| Crystal | Space group | System | Method | Remark | Result |
|---|---|---|---|---|---|
| amorphous 45ZnO-29WO₃-26GeO₂ (mol%) | - | - | ML-r2SCAN with HSE06's shift | a learned potential made the glass; this method failed a lab check | estimated Tauc gap 4.23 eV |
| NaSbO₃/CaTi₀.₅Hf₀.₅O₃ heterojunction on a (001) AgNbO₃ substrate | - | - | an ML model of a dielectric-dependent hybrid with spin–orbit coupling | this method failed a lab check | electron barrier from the first layer into the second 2.34 eV |
| HfCo2HgTe2 | R-3 | - | ML-r2SCAN meta-GGA | without LO-TO splitting | highest zone-center phonon 241 cm⁻¹ |
| SrSi7N10 | Pc | - | ML-r2SCAN meta-GGA | - | bulk modulus 160 GPa |
| CaY₅Al₄ intermetallic | P4/mmm | - | ML-r2SCAN meta-GGA | - | bulk modulus 51.3 GPa |
| amorphous 51Ta₂O₅-32La₂O₃-17Bi₂O₃ (mol%) | - | - | ML-r2SCAN+rVV10 | a learned potential made the glass | density 7.62 g/cm³ |
| iron vanadate | C2/m | - | ML-r2SCAN+U | without LO-TO splitting | highest zone-center phonon 927 cm⁻¹ |
| amorphous Ge₃₀Ga₂₇Se₄₃ | - | - | ML-r2SCAN+rVV10 | a learned potential made the glass | density 4.93 g/cm³ |
| chromium diphosphide | Cmc2₁ | Cr_P + P_Cr antisite pair, charge: 0 | ML-r2SCAN meta-GGA | - | energy to exchange two nearby atoms 3.87 eV |
| NdAuO₂ (neodymium gold oxide) | R3̄m | (011̄2) facet | ML-r2SCAN meta-GGA | 4f levels left out | ionization energy 4.98 eV |
| monolayer MoSSe (Se side down) on Al(111) | - | - | ML-r2SCAN+rVV10 with HSE06 band edges | this method failed a lab check | electron barrier 0.68 eV |
| cobalt | Fm3̄m | Rh as a dilute alloying solute | ML-r2SCAN meta-GGA | - | heat of solution from its element 0.24 eV |
| Cs₄KInBr₈ (cesium potassium indium bromide) | Cc | - | ML-HSE06 hybrid DFT | - | estimated band gap 4.03 eV |
| La₂Co₂Cu₃Ni₅Bi₃ | Pnma | - | ML-r2SCAN meta-GGA | - | formation energy -0.18 eV per atom |
| Gd₄Lu₂Al₉SiO₂₃N | C2 | - | ML-r2SCAN and PBEsol+U | - | electronic permittivity 3.91 |
| (010) SrCa₃BiSb₃O₈F₄ surface | Cmcm | - | ML-r2SCAN+rVV10 | - | ionization energy 5.41 eV |
| amorphous 53.7Al₂O₃-19.4P₂O₅-12B₂O₃-14.8SiO₂ (mol%) | - | - | ML-r2SCAN+rVV10 | a learned potential made the glass | Young's modulus 89 GPa |
| K₃Gd₃Ti₄V₂O₁₈ | P2 | - | ML-r2SCAN, with HSE06's ε∞ | - | static dielectric constant 46.1 |
| MoAl2 | P6222 | Mo and Al on each other's sites, charge: 0 | ML-r2SCAN meta-GGA | - | energy to exchange two nearby atoms 2.38 eV |
| amorphous As₄₅Ge₅₅ | - | - | ML-r2SCAN+rVV10 | a learned potential made the glass | formation energy 0.09 eV/atom |
| Ge(111) covered by NaInSe₂(101̄1) | - | - | ML-r2SCAN+rVV10 with HSE06 band edges | - | valence offset (film less substrate) -1.77 eV |
| W₃MoSe₄S₄ | P3m1 | - | ML-GW (G0W0@r2SCAN) | - | estimated band gap 1.07 eV |
| Mg3VCo8 | R3m | (10-11) surface | ML-r2SCAN meta-GGA | - | surface energy 1.92 J/m² |
| P-3m1 La2O3(01-11) on Cmcm Ca3VN3(100), fit 2 | - | - | ML-r2SCAN+rVV10 with HSE06 band edges | - | valence offset (film less substrate) -2.99 eV |
| Cr(110)/B-terminated NbB₂(0001) stack | - | - | ML-r2SCAN+rVV10 | this method failed a lab check | work of separation 5.00 J/m² |
| TiGe₂O₆ | C2/c | chlorine-on-oxygen substitution | ML-HSE06 hybrid DFT | further charges may be stable | transition level above valence band (+1/0) 3.99 eV |
| Nb2Se3 | P21/m | - | ML-r2SCAN meta-GGA | - | shear modulus 43.3 GPa |
| Al₀.₆₂₅In₀.₃₇₅As/GaP₀.₆₂₅As₀.₃₇₅ heterojunction on a (001) InP substrate | - | - | ML-HSE06 with spin–orbit coupling | this method failed a lab check | electron barrier from the first layer into the second -0.26 eV |
| crystalline AgHfC2 on amorphous HfO2 | - | - | ML-r2SCAN meta-GGA | a learned potential made the glass | unrelaxed work of separation 2.04 J/m² |
| Bi₀.₅La₀.₅InO₃/AgNb₀.₇₅Ta₀.₂₅O₃ heterojunction on a (001) SrZr₀.₂₅Sn₀.₇₅O₃ substrate | - | - | an ML model of a dielectric-dependent hybrid with spin–orbit coupling | this method failed a lab check | hole barrier from the first layer into the second -0.09 eV |
| amorphous Ge₃₃Sb₁₁Te₅₆ | - | - | an ML model of a learned potential | - | density 5.67 g/cm³ |
| amorphous 65.8SnO₂-24.8In₂O₃-9.4Al₂O₃ (mol%) | - | - | ML-r2SCAN+rVV10 | a learned potential made the glass | formation energy -1.95 eV/atom |